Task: estimate the ML-DFT-r2SCAN result for SrFe3(110) in Pm-3m.
Answer: surface energy 0.64 J m⁻²

Task: estimate the ML-DFT-r2SCAN result for Y2Ag2InSn(11-20) in P3m1.
Answer: surface energy 1.16 J m⁻²

Task: estimate the ML-DFT-r2SCAN result for C4Zn(011) in Imma.
Answer: surface energy 0.73 J m⁻²

Q: What does ML-r2SCAN+rVV10 give for CsSrAsSb3(011) in P21/c?
A: The surface energy is 0.38 J m⁻².

Q: What does ML-r2SCAN+rVV10 give for a (001)-oriented surface of beryllium selenide (BeSe) in P4/nmm?
A: The surface energy is 0.18 J m⁻².

Q: What does ML-r2SCAN+rVV10 give for Rb4TeO5(110) in I4?
A: The surface energy is 0.42 J m⁻².

Task: estimate the ML-DFT-r2SCAN result for Ni3CoSi4(01-2) in P1.
Answer: surface energy 1.88 J m⁻²

Task: estimate the ML-DFT-r2SCAN result for YCuAs(10-14) in P63/mmc.
Answer: surface energy 1.10 J m⁻²